Please note that all values here are machine-learned estimates of the indicated method's results, not actual calculations or measurements. Some random noise has been added.

At the surrogate r2SCAN level, the work of separation (relaxed, with the impurity staying on whichever surface gives the lower energy) for the Bi(0001)-on-MoN-ended δ-MoN-type MoN(11-20) interface carrying C at a dose of 7.2e14 cm^-2 (remark: not checked against measurements) is 0.6 J/m².
For a system consisting of the Sr(001)-on-Zr-ended ZrB2(0001) (aluminium diboride structure) interface carrying S at 1.50 monolayer coverage (remark: not checked against measurements), the surrogate r2SCAN relaxed film-substrate work of separation is 0.7 J/m².
If you need the relaxed film-substrate work of separation for Bi(0001) on rhombohedral oxyfluoride-type YOF(0001) with B at 8.1 atoms per nm² between them (remark: not checked against measurements), surrogate r2SCAN gives 0.02 J/m2.
Result for an overlayer of Ni(111) on ZrO2(101) (tetragonal zirconia structure) with Zr at a dose of 4.4e14 cm^-2 at the buried interface (remark: this method failed a lab check: a work of adhesion's change between two substrates), surrogate r2SCAN+rVV10 level, work of separation after relaxation: 1.3 J/m².
For W(110) in contact with C-ended W2C(110) (ζ-Fe2N structure) across an interface containing 7.5 atoms/nm² of B (remark: not checked against measurements), we find the surrogate r2SCAN relaxed film-substrate work of separation to be 3.38 J/m2.
Surrogate r2SCAN+rVV10 predicts the work of adhesion (energy per area to part the interface into relaxed surfaces, leaving the impurity where the energy is lower) for the Sn(100)/TiSi2(001) (C54 structure) boundary decorated with Si at 0.92 monolayer coverage (remark: this method has passed no lab check, and failed one on pairs that react) to be about 0.9 J/m2.
This section concerns an overlayer of Ag(111) on Mo-ended CuAl2-type Mo2B(001) with an amount of N equivalent to 0.31 ML at the buried interface (remark: not checked against measurements), whose work of adhesion (energy per area to part the interface into relaxed surfaces, leaving the impurity where the energy is lower) in surrogate r2SCAN is 1.6 J/m2.
For the relaxed work of separation (cost per unit area of detaching the film, with the impurity on the more favourable face) of an overlayer of Ag(111) on Nb2O5(111) (B-type pentoxide structure) with 6.9 O atoms per square nanometre at the buried interface (remark: not checked against measurements), surrogate r2SCAN yields about 1.12 J/m².
System: Cr(110) deposited over 3/4 ML of Si on C-ended WC(0001) (tungsten carbide structure) (remark: this method has passed no lab check, and failed one on pairs that react); functional: surrogate r2SCAN+rVV10; work of adhesion (energy per area to part the interface into relaxed surfaces, leaving the impurity where the energy is lower): about 4.01 J/m2.
The value we adopt for the surrogate r2SCAN work of separation (relaxed, with the impurity staying on whichever surface gives the lower energy) of In(101) in contact with ZrSi2(001) (C49 structure) across an interface containing 5.5e14 B atoms per square centimetre (remark: not checked against measurements) is 0.9 J/m².
For Pb(001) on calcium hexaboride-type LaB6(111) with Mn at 1.58 monolayer coverage between them (remark: this method has passed no lab check, and failed one on pairs that react), the interfacial work of separation expected from surrogate r2SCAN+rVV10 is 2.23 J/m2.
Note that the surrogate r2SCAN work of separation after relaxation for TaB(111) (CrB structure) coated with Zn(0001), with 2.5 S atoms per square nanometre at the boundary (remark: not checked against measurements) is 1.6 J/m².
System: a film of Na(110) on TaN(001) (rock salt structure) with O at an areal density of 10.4 nm^-2 at the interface (remark: not checked against measurements); functional: surrogate r2SCAN; relaxed separation work (lower of the values for leaving the impurity on the film or on the substrate): 2.62 J/m².
Within surrogate r2SCAN+rVV10, the relaxed separation work for LaAlO3(11-20) (rhombohedral perovskite structure) covered first with 8.2 atoms of O per square nanometre and then with K(110) (remark: this method failed a lab check: a work of adhesion's change between two substrates) comes to about 0.8 J/m².
For the Sn(100)/TiSi2(001) (C54 structure) stack with 1.1e15 atoms/cm² of Cl between the layers (remark: this method has passed no lab check, and failed one on pairs that react), the surrogate r2SCAN+rVV10 relaxed work of separation (cost per unit area of detaching the film, with the impurity on the more favourable face) is about 0.6 J/m2.
At the surrogate r2SCAN level, the work of separation for an interface holding C at 2.3 atoms per nm² between Nb(110) and Ti2N(111) (anti-rutile structure) (remark: not checked against measurements) is about 3.46 J/m².
Using surrogate r2SCAN, we find that the work of adhesion (energy per area to part the interface into relaxed surfaces, leaving the impurity where the energy is lower) for the Ir(001)-on-Ni2Si(210) (Co2Si structure) interface carrying 0.88 ML of Mn (remark: not checked against measurements) is 4.0 J/m2.
